SnS [Pnma], Li on Sn's site / ML-HSE06 (remark: further charges may be stable) / acceptor ionization energy (-/0): 0.00 eV
film of rhodium dioxide on diamond (111) / ML-r2SCAN / interface energy per unit area: 2.37 J/m2
In2HfO5 [Cmcm] / ML-evGW0 / estimated electronic band gap: 4.73 eV
(010) SnSr₃OSe₄ surface [Pca2₁] / ML-r2SCAN / surface energy γ: 0.44 J/m2